Surrogate-model predictions for possibly hypothetical materials (not first-principles results):

At the ML-r2SCAN level, a neutral Si vacancy in SrCuSi in P63/mmc (Si-rich) shows a formation energy before relaxation of 1.92 eV.

According to ML-r2SCAN, a neutral C vacancy in Ga3CuC4 in Cmmm (C-rich) has a formation energy before relaxation of 1.71 eV.

At the ML-r2SCAN+rVV10 level, a neutral Se vacancy in MnSe₂ (manganese diselenide) in P-3m1 (Se-rich) shows a formation energy before relaxation of 1.84 eV.

At the ML-r2SCAN level, a neutral Ni vacancy in Ni3Ti in Pnma (Ni-rich) shows a formation energy before relaxation of 1.83 eV.

At the ML-r2SCAN level, a neutral In vacancy in Ce5In2N6 in C2/m (In-rich) shows a formation energy before relaxation of 1.62 eV.

According to ML-r2SCAN+rVV10, a neutral Mn vacancy in Al₂MnAs₃ in R3m (Mn-rich) has a formation energy before relaxation of 2.35 eV.

At the ML-r2SCAN level, a neutral Sn vacancy in SnRh in P6/mmm (Sn-rich) shows a formation energy before relaxation of 2.87 eV.

According to ML-r2SCAN, a neutral Y vacancy in Y₂Ru₂O₇ (yttrium ruthenate) in Fd-3m (Y-rich) has a formation energy before relaxation of 11.8 eV.

According to ML-r2SCAN, a neutral As vacancy in Co₆Sc₁₀MgAs₁₀ in P6/mmm (As-rich) has a formation energy before relaxation of 3.71 eV.

According to ML-r2SCAN, a neutral B vacancy in AlAg₂BSe₄ in I-4 (B-rich) has a formation energy before relaxation of 2.51 eV.

According to ML-r2SCAN, a neutral C vacancy in Zr₆Sc₃C₈ in R-3 (C-rich) has a formation energy before relaxation of 1.25 eV.

At the ML-r2SCAN level, a neutral In vacancy in In₂Ag₉Sr in R-3m (In-rich) shows a formation energy before relaxation of 1.03 eV.

At the ML-r2SCAN level, a neutral Zn vacancy in Zn8TeS7 in F-43m (Zn-rich) shows a formation energy before relaxation of 3.80 eV.

According to ML-r2SCAN, a neutral Pd vacancy in Pd₁₂Ir₂Y₅ in C2/m (Pd-rich) has a formation energy before relaxation of 1.36 eV.

At the ML-r2SCAN level, a neutral Ru vacancy in Ru₃ScC in Pm-3m (Ru-rich) shows a formation energy before relaxation of 2.26 eV.

According to ML-r2SCAN, a neutral O vacancy in Y₂W₃O₁₂ (yttrium tungstate) in Pbcn (O-rich) has a formation energy before relaxation of 6.1 eV.